Surrogate-model predictions

ZnIn2Se4 (100) with a TaP (101) overlayer
functional: ML-predicted r²SCAN+rVV10
remark: this method failed a lab check: work of separation
ideal work of separation: 1.88 J/m2

Cr (110) on top of LaPO4 (001) (monazite structure)
functional: ML-predicted r²SCAN+rVV10
remark: this method failed a lab check: a work of adhesion's change between two substrates
ideal work of separation: 1.29 J/m2

Sb2Te3 (0001) with a GdVO4 (100) overlayer
functional: ML-predicted r²SCAN+rVV10
ideal work of separation: 0.28 J/m2

RbLuO2 (0001) with a SrS2 (112) overlayer
functional: ML-predicted r²SCAN+rVV10
ideal work of separation: 0.41 J/m2